Within ML-r²SCAN+rVV10, InHgAsSe (space group #160) is found to have a Young's modulus E of 53 GPa.
InSc2O2 (space group #139) was studied in ML-r²SCAN, where its Young's modulus E equals 91 GPa.
Co7Ti7ZrHf (space group #123) was studied in ML-r²SCAN, where its Young's modulus E equals 195 GPa.
Within ML-LDA, HfTi3Nb2Co3Ir3 (space group C222) is found to have a Young's modulus E of 228 GPa.
Ti4MnS8 (space group #216) was studied in ML-r²SCAN, where its Young's modulus E equals 80 GPa.
Within ML-r²SCAN+rVV10, InCsS4 (space group #62) is found to have a Young's modulus E of 22.0 GPa.
Ga4Rh2RuCa (space group #166) was studied in ML-r²SCAN, where its Young's modulus E equals 137 GPa.
Sn2Ni6Al4RbC (space group #8) was studied in ML-r²SCAN, where its Young's modulus E equals 84 GPa.